According to ML-r2SCAN, WTa on an a-ZrO2 substrate (remark: a learned potential made the glass) has a rigid work of separation of 3.57 J m-2.
According to ML-r2SCAN, amorphous Si26.8Ta4.3Y3.3Ti1.8O45.3N18.5 (remark: a learned potential made the glass) has a formation energy of -2.38 eV per atom.
At the ML-r2SCAN level, ZrHf3MgCa3O12 (space group R3, No. 146) shows an incompressibility of 153 GPa.
At the ML-HSE06 level, Be2PoTe(110) surface (space group I-42d, No. 122) (from the bulk band edges) shows a VBM depth below vacuum of 5.28 eV.
At the ML-r2SCAN level, CaCoGe4 (space group F-43m) shows an incompressibility of 80 GPa.
At the ML-r2SCAN level, Al2Nb3ZrC2 (space group P3m1, No. 156) shows a free-carrier plasma frequency of 3.58 eV.
According to ML-HSE06, VRaSeO6 (space group P312, No. 149) has an ε_inf of 3.75.
At the ML-r²SCAN with HSE06's shift level, amorphous YSbSe (atomic ratio Y:Sb:Se = 7:26:67) (remark: a learned potential made the glass; this method failed a lab check) shows an estimated Tauc band gap of 1.36 eV.
At the ML-r²SCAN+rVV10 level, the Fm-3m PbS(100)/P42/mnm GeO2(110) interface, coincidence cell 3 (remark: this method failed a lab check) shows an interface separation energy of 0.55 J m-2.
According to ML-r²SCAN+U, CoSc2O4 (space group I4/mmm, No. 139) (remark: without LO-TO splitting) has a highest Γ-point phonon frequency of 678 cm⁻¹.
At the ML-r²SCAN+rVV10 with HSE06 band edges level, K(110) on KBr(110) (rock salt type) shows a Schottky barrier height for electrons of 0.64 eV.
According to ML-HSE06, Cu3Sm3Na2KO9 (space group P-1, No. 2) (remark: 4f levels left out) has an estimated band gap E_g of 3.20 eV.
According to ML-HSE06, interstitial Cd in Cd3HgTe4 (space group C2/m) (remark: further charges may be stable) has a trap level E_t − E_v (1+/0) of 1.07 eV.
According to ML-r²SCAN with HSE06 band edges, a Cu antisite on the Si site in Cu2SiSe3 (space group Cc, No. 9) (under the most favorable growth conditions for the defect) (remark: further charges may be stable) has an energy of defect formation with the Fermi level at the gap centre of 0.79 eV.
According to ML-HSE06 with spin–orbit coupling, In0.4375Ga0.5625As0.0625P0.9375/Al0.75Ga0.25As0.375P0.625, (001) orientation, at the in-plane lattice constant of ZnSe (remark: this method failed a lab check) has an electron barrier from In0.4375Ga0.5625As0.0625P0.9375 into Al0.75Ga0.25As0.375P0.625 of -0.19 eV.
According to ML-r2SCAN, Cu as a dilute alloying solute in alpha-wolfram has a solution energy relative to the elemental solute of 1.63 eV.
At the ML-r²SCAN+U+rVV10 level, WCrSe2O2 (space group P-6m2, No. 187) (remark: without LO-TO splitting) shows a highest Γ-point phonon frequency of 628 cm⁻¹.
According to ML-r2SCAN, SrBa3P2O9 (space group C2/c, No. 15) has a conduction-band effective mass of 0.77 m_e.
At the ML-r2SCAN level, a single Ge ↔ Bi site swap in Ta6GeBi (space group P4/mmm, No. 123) (charge: 0) shows a defect formation energy E_form of a closely spaced antisite pair of -0.07 eV.
At the ML-r2SCAN level, a neutral N vacancy in LaThN2 (space group R-3m) (N-rich) shows a ΔE_f of 4.17 eV.
According to ML-r²SCAN+rVV10, Ba3AsBr3 (space group Pm-3m, No. 221) has an estimated band gap E_g of 1.20 eV.
At the ML-r²SCAN with HSE06 band edges level, S on Sr's site in Sr4PoS3 (space group P-43m) (in the growth that favours it most) (remark: further charges may be stable) shows an energy of defect formation with the Fermi level at the gap centre of 2.90 eV.
According to ML-r2SCAN, AgSrBa (space group C2/m, No. 12) has a free-carrier plasma frequency of 2.65 eV.
According to ML-HSE06+D3, (PoCl3)(ICl4) (space group P1) has an estimated band gap E_g of 3.08 eV.